Machine-learning estimates, not calculations

ML-predicted HSE06 gives the Al_B-Sb_B complex in zinc-blende BN a fixed-charge binding energy for Al_B(0) + Sb_B(+2) → Al_B–Sb_B(+2) of -0.11 eV.
ML-estimated HSE06 predicts that a nearest-neighbor pair of magnesium at a lanthanum site and copper at a lanthanum site in hexagonal La2O3 (remark: shallow levels aren't counted) has a transition level above valence band (-3/-5) of 5.27 eV.
surrogate HSE06 predicts that the Fe_Sn-Te_O pair in rutile SnO2 has a defect-pair binding energy for Fe_Sn(0) + Te_O(+4) → Fe_Sn–Te_O(+4) of 1.29 eV.
ML-estimated HSE06 predicts that substitutional F on the O sublattice next to Sc substituting for Al in α-Al2O3 has a stabilization energy of the pair in F_O(+1) + Sc_Al(0) → F_O–Sc_Al(+1) of 0.18 eV.
estimated HSE06 predicts that the V_O-Co_i pair in bixbyite Sc2O3 (remark: shallow levels aren't counted) has an energy of the +3/+2 transition below the conduction band bottom of 2.53 eV.
ML-estimated HSE06 gives a complex of one Cl atom in place of a host O atom and interstitial Fe at nearest-neighbour separation in bixbyite In2O3 [Ia-3] an energy released by the reaction Cl_O(+1) + Fe_i(+2) → Cl_O–Fe_i(+3) of -0.78 eV.
ML-HSE06 predicts that F on the O site next to Na replacing a Hf atom in Hf0.5Zr0.5O2 in hafnia's polar orthorhombic form, with Hf and Zr in alternate (001) planes (remark: shallow levels aren't counted) has a thermodynamic charge transition level (0/-2) from the valence band of 1.41 eV.
ML-HSE06 predicts that substitutional P on the O sublattice paired with an Y_Hf substitution in monoclinic HfO2 has a charge-conserving binding energy for P_O(+2) + Y_Hf(-1) → P_O–Y_Hf(+1) of 0.77 eV.
ML-predicted HSE06 predicts that Au on the Si site paired with a Si vacancy in charge state +1 in 3C-SiC has a kinetic barrier to long-range diffusion of 4.78 eV.
estimated r2SCAN predicts that the Te interstitial with charge +4 in Cu2O (cuprite) has a migration energy of 1.1 eV.
ML-predicted HSE06 predicts that Zr substituting for Ga directly beside substitutional F on the N site in wurtzite GaN has a binding energy when E_F lies at the valence band's top of -1.03 eV.
estimated r2SCAN gives Mn(i), q = +1 in GaP (zinc-blende) a hopping barrier for long-range diffusion of 0.51 eV.
ML-HSE06 predicts that Hf on In's site next to Sb on In's site in zinc-blende InP has a charge-conserving binding energy for Hf_In(+1) + Sb_In(+2) → Hf_In–Sb_In(+3) of -0.56 eV.
ML-HSE06 predicts that the Ga_O substitutional defect and Sc at a site normally held by Mg on neighbouring sites in rock-salt MgO has a binding energy (positive if they attract) (Ga_O(0) + Sc_Mg(+1) → Ga_O–Sc_Mg(+1)) of 0.39 eV.
ML-HSE06 predicts that one Al atom in place of a host Ga atom adjacent to a vacant Ga site in zinc-blende GaAs [F-43m] (remark: shallow levels aren't counted) has a ε(-1/-2) referenced to the valence band edge of 0.45 eV.
estimated HSE06 predicts that the P interstitial [+3] in WS2 [P63/mmc] (bulk 2H) has a kinetic barrier to long-range diffusion of 1.32 eV.